Estimated by a model fitted to DFT

1. alpha-Al2O3, nearest-neighbor pair of Fe on the Al site and an As_O substitution: estimated HSE06 (remark: shallow levels aren't counted) energy of the -1/-2 transition above the valence band top 5.25 eV
2. HfO2 (Pca21), 1NN complex of a single Li interstitial with Si at a site normally held by Hf: ML-predicted HSE06 (remark: shallow levels aren't counted) ε(+1/-1) referenced to the valence band edge 4.83 eV
3. bixbyite In2O3 (Ia-3), S_O substitutional defect as a nearest neighbour of the Li_In substitutional defect: surrogate HSE06 (remark: shallow levels aren't counted) location of ε(+4/+2) above the valence band edge 1.4 eV
4. 4H-SiC, one Cr atom in place of a host Si atom immediately neighbouring one Bi atom in place of a host C atom: surrogate HSE06 (remark: shallow levels aren't counted) transition level above valence band (0/-1) 2.66 eV
5. c-Si, Ag substituting for Si with one K atom in an interstitial position as its nearest neighbour: ML-HSE06 (remark: shallow levels aren't counted) (+1/0) level measured from the valence band maximum 0.37 eV
6. monoclinic ZrO2 (P21/c), nearest-neighbor pair of a Ni interstitial and Se replacing an O atom: estimated HSE06 (remark: shallow levels aren't counted) E(0/-1) − E_VBM 4.94 eV
7. wurtzite GaN, Fe_i-Na_i complex: surrogate HSE06 (remark: shallow levels aren't counted) +3/+2 level relative to the VBM 0.47 eV